Values estimated by a neural network for possibly hypothetical materials.

When monolayer BiOCl on Cr(110) is calculated with ML-r2SCAN+rVV10, the unrelaxed work of separation W_sep is 1.52 J m⁻².
When TaC(100)/1L-ZrSe₂ is calculated with ML-r2SCAN+rVV10, the unrelaxed work of separation W_sep is 1.03 J m⁻².